Properties predicted by machine learning for known or invented materials:

- Sc₂VNi₅B₂ (P4/mbm, #127): ML-r2SCAN meta-GGA (remark: probably metallic, and in good metals electrons carry most of the heat) glass limit of κ_lat 1.4 W/(m·K)
- Zr₁₄H₂₄N₆Cs₂ (P1̄, #2): ML-r2SCAN+rVV10 (remark: probably metallic, and in good metals electrons carry most of the heat) glass limit of κ_lat 1.1 W/(m·K)
- Sr6Mn2Cu (P-31m): ML-r2SCAN meta-GGA (remark: probably metallic, and in good metals electrons carry most of the heat) glass limit of κ_lat 0.30 W/(m·K)
- EuRu₂Zn₂ (I4/mmm, #139): ML-r2SCAN meta-GGA (remark: probably metallic, and in good metals electrons carry most of the heat) glass limit of κ_lat 0.65 W/(m·K)
- Ca₂GaSi (P3̄, #147): ML-r2SCAN meta-GGA (remark: probably metallic, and in good metals electrons carry most of the heat) glass limit of κ_lat 0.81 W/(m·K)
- Sr₃Pd (Pnma, #62): ML-r2SCAN meta-GGA (remark: probably metallic, and in good metals electrons carry most of the heat) glass limit of κ_lat 0.29 W/(m·K)
- MgV2F12 (P-1): ML-r2SCAN+U+rVV10 glass limit of κ_lat 0.9 W/(m·K)
- Mg₄Pd₂Ni (R3̄m, #166): ML-r2SCAN meta-GGA (remark: probably metallic, and in good metals electrons carry most of the heat) glass limit of κ_lat 0.80 W/(m·K)
- Pt5InSb (P4/mmm): ML-r2SCAN meta-GGA (remark: probably metallic, and in good metals electrons carry most of the heat) glass limit of κ_lat 0.67 W/(m·K)
- ScRuIn₅ (P4/mmm, #123): ML-r2SCAN meta-GGA (remark: probably metallic, and in good metals electrons carry most of the heat) glass limit of κ_lat 0.60 W/(m·K)
- NdSb3Te6 (R3m): ML-r2SCAN meta-GGA glass limit of κ_lat 0.33 W/(m·K)
- Li₂HgBr₄ (Fd3̄m, #227): ML-r2SCAN+rVV10 glass limit of κ_lat 0.37 W/(m·K)
- La6GeSc2Te3 (C2/m): ML-r2SCAN+rVV10 (remark: probably metallic, and in good metals electrons carry most of the heat) glass limit of κ_lat 0.46 W/(m·K)
- Ti4Ir5Cr (P4/mmm): ML-r2SCAN meta-GGA (remark: probably metallic, and in good metals electrons carry most of the heat) glass limit of κ_lat 1.0 W/(m·K)
- TiCu2B2 (P-3m1): ML-r2SCAN meta-GGA (remark: probably metallic, and in good metals electrons carry most of the heat) glass limit of κ_lat 1.9 W/(m·K)
- Pt5GaAs (P4/mmm): ML-r2SCAN meta-GGA (remark: probably metallic, and in good metals electrons carry most of the heat) glass limit of κ_lat 0.73 W/(m·K)
- Ti7NbC4N2 (P3m1): ML-r2SCAN meta-GGA (remark: probably metallic, and in good metals electrons carry most of the heat) glass limit of κ_lat 2.2 W/(m·K)
- CoRhAg₂ (I4̄m2, #119): ML-r2SCAN meta-GGA (remark: probably metallic, and in good metals electrons carry most of the heat) glass limit of κ_lat 0.79 W/(m·K)
- Cu4Ag5In (P4/mmm): ML-r2SCAN meta-GGA (remark: probably metallic, and in good metals electrons carry most of the heat) glass limit of κ_lat 0.63 W/(m·K)
- HfCuGeAs (P4/nmm): ML-r2SCAN meta-GGA (remark: probably metallic, and in good metals electrons carry most of the heat) glass limit of κ_lat 0.9 W/(m·K)
- ZrNiPt (Imm2, #44): ML-r2SCAN meta-GGA (remark: probably metallic, and in good metals electrons carry most of the heat) glass limit of κ_lat 0.78 W/(m·K)
- Y₃CuSnSe₇ (P6₃, #173): ML-r2SCAN meta-GGA glass limit of κ_lat 0.53 W/(m·K)
- Bi₆TiV₂O₁₆ (C2, #5): ML-r2SCAN meta-GGA glass limit of κ_lat 0.73 W/(m·K)
- Sc₄AuZn₃ (P4/mmm, #123): ML-r2SCAN meta-GGA (remark: probably metallic, and in good metals electrons carry most of the heat) glass limit of κ_lat 0.83 W/(m·K)
- Ca2Mg3In2 (C2/m): ML-r2SCAN meta-GGA (remark: probably metallic, and in good metals electrons carry most of the heat) glass limit of κ_lat 0.58 W/(m·K)
- Ti₁₅Ga₄Ni₅ (C2/m, #12): ML-r2SCAN meta-GGA (remark: probably metallic, and in good metals electrons carry most of the heat) glass limit of κ_lat 1.1 W/(m·K)
- Sn₁₂As₄SO (Pc, #7): ML-r2SCAN meta-GGA glass limit of κ_lat 0.40 W/(m·K)
- Ac₅Ge₃O (I4/mcm, #140): ML-r2SCAN meta-GGA (remark: probably metallic, and in good metals electrons carry most of the heat) glass limit of κ_lat 0.41 W/(m·K)
- Ti₃Sn₁₂TeO₃₂ (Fmmm, #69): ML-r2SCAN meta-GGA glass limit of κ_lat 1.6 W/(m·K)
- Fr₂AuCl₉ (C2/c, #15): ML-r2SCAN+rVV10 glass limit of κ_lat 0.26 W/(m·K)
- LaPt₃Au (I4mm, #107): ML-r2SCAN meta-GGA (remark: probably metallic, and in good metals electrons carry most of the heat) glass limit of κ_lat 0.56 W/(m·K)
- Rb₂SiS₃ (P1̄, #2): ML-r2SCAN+rVV10 glass limit of κ_lat 0.41 W/(m·K)